A fitted model's guesses for real and hypothetical materials (not calculations).

With ML-r2SCAN meta-GGA, we obtain for Nb on InP(110) an interface energy E_int of -0.7 J m-2.
With ML-r2SCAN meta-GGA, we obtain for GdSi on ZnO(000-1) an interface energy E_int of -4.2 J m-2.